Surrogate-model predictions for known or invented materials.

Calculations on K₅Rb₅Ga₂Sn₄ in P1, No. 1 with ML-r2SCAN yield a low-frequency dielectric constant of 14.1.
Calculations on Cu₂As₂Se₅ in C2/m, No. 12 with ML-r2SCAN+rVV10 yield a modulus of rigidity of 13.2 GPa.
Calculations on a nitrogen-on-oxygen substitution in Ge(SeO₃)₂ in Pa-3, No. 205 with ML-r2SCAN with HSE06 band edges (remark: further charges may be stable) yield a (0/−1) thermodynamic transition level above the valence band edge of 2.59 eV.
Calculations on the (20-21) surface of Sr2PtCuP2 in P-6m2 with ML-r2SCAN yield a ΔE_O* (r2SCAN) of -0.67 eV.
Calculations on the TaW₂Fe₉(01-18) surface in R-3m, No. 166 with ML-r2SCAN yield a ΔE_F* (r2SCAN) of -1.92 eV.
With ML-r2SCAN, we obtain for the Pb₄GeTeS₄(11-20) surface in R3m, No. 160 a specific surface energy of 0.31 J m⁻².
Calculations on CsPrTeBr2 in Cmcm with ML-r2SCAN+rVV10 (remark: 4f levels left out) yield a predicted electronic band gap of 1.90 eV.
Calculations on a-NbGeOx (Nb:Ge = 96:4) with ML-r2SCAN+rVV10 (remark: a learned potential made the glass) yield an energy of formation of -2.79 eV/atom.
Calculations on Mg₂Rh₂P in Immm, No. 71 with ML-r2SCAN yield an ωp of 5.23 eV.
With ML-r2SCAN+U+rVV10, we obtain for a (111)-oriented surface of Mg₃TeO₆ (magnesium orthotellurate) in Ia-3, No. 206 an ionization potential of 6.66 eV.
Calculations on LiMgCl3 in R3c with ML-r2SCAN+rVV10 yield an effective mass of electrons of 0.42 m₀.
Calculations on In₄Te₃Se₃ in R3m, No. 160 with ML-HSE06 with spin–orbit coupling yield an effective mass of electrons of 0.192 m₀.
With ML-r2SCAN+rVV10, we obtain for a-Al-Sr-O-N (cation ratio Al:Sr = 70:30, N/(N+O) = 0.31) (remark: a learned potential made the glass) an E of 114 GPa.
Calculations on Ba₃SrCaSb₂Te₄S₄ in P-1, No. 2 with ML-r2SCAN and r2SCAN+rVV10 yield a high-frequency dielectric constant ε∞ of 8.0.
With ML-r2SCAN, we obtain for amorphous Si58Ta42 oxide (remark: a learned potential made the glass) a static dielectric constant of 7.9.
With ML-r2SCAN+rVV10, we obtain for Pb(001) on ZnAl2O4(001) (spinel structure) (remark: this method failed a lab check) a work of separation W_sep of 0.41 J m⁻².
Calculations on amorphous Ge14Sb18Ga5Se63 with ML-r2SCAN+D3 (remark: a learned potential made the glass) yield a ΔEf of -0.24 eV/atom.
With ML-r2SCAN+rVV10 with HSE06 band edges, we obtain for the Os (10-10) (P6₃/mmc)/GaBO₃ (10-14) (R-3c) interface (remark: this method failed a lab check) an n-type SBH of 2.24 eV.
With ML-r2SCAN+U, we obtain for Mg₂Zn₃Ti₅O₁₅ in Cc, No. 9 a formation enthalpy of -2.90 eV/atom.
With ML-r2SCAN+rVV10 with HSE06 band edges, we obtain for the SiSe₂ (010) (Ibam)/MgO (100) (Fm-3m) interface, fit 2 a valence band offset (SiSe₂ relative to MgO) of -0.03 eV.
Calculations on the Sr₂PdO₃ (001) (Immm)/Si (110) (Fd-3m) interface, fit 2 with ML-r2SCAN+rVV10 with HSE06 band edges yield a valence band offset (Sr₂PdO₃ relative to Si) of -0.66 eV.
Calculations on palladium vacancy migration in Ti₃Pd₁₂Mg in P4/mmm, No. 123 (path: the easiest) with ML-r2SCAN on a learned potential's paths yield a migration barrier of 0.97 eV.
Calculations on FeCu2 in I4/mmm with ML-r2SCAN (remark: without LO-TO splitting) yield a highest optical phonon frequency at Γ of 272 1/cm.
Calculations on amorphous hafnium zirconium tellurium oxide (Zr/(Hf+Zr+Te) = 0.31, Te/(Hf+Zr+Te) = 0.22) with ML-r2SCAN (remark: a learned potential made the glass) yield a static dielectric constant of 19.2.
With ML-r2SCAN+rVV10, we obtain for a-Ga₀.₄₃Ti₀.₃₃Si₀.₂₄Ox (remark: a learned potential made the glass) an E of 91 GPa.
Calculations on Bi₁₀Te₂W₃O₃₅ in Pc, No. 7 with ML-HSE06 yield a predicted electronic band gap of 1.88 eV.
Calculations on Li₉YbAlSn₆Au₁₀ in Pnma, No. 62 with ML-r2SCAN yield a formation enthalpy of -0.55 eV/atom.
Calculations on ScZr₃N₅ in Cm, No. 8 with ML-r2SCAN yield a predicted electronic band gap of 1.15 eV.
With ML-r2SCAN+rVV10, we obtain for a-La₀.₃₅Si₀.₃₄Ta₀.₂₈Al₀.₀₃Ox (remark: a learned potential made the glass) an energy of formation of -3.30 eV/atom.
Calculations on Er5Ga3 on SiGe(001) with ML-r2SCAN yield an interfacial energy of -0.65 J m⁻².
With ML-r2SCAN+rVV10 with HSE06 band edges, we obtain for the Be (0001) (P6₃/mmc)/HfS₂ (0001) (P-3m1) interface (remark: this method failed a lab check) an n-type SBH of 0.42 eV.
With ML-r2SCAN+rVV10, we obtain for the InAs (100) (F-43m)/RbYS₂ (10-14) (R-3m) interface (remark: this method failed a lab check) a work of separation W_sep of 0.62 J m⁻².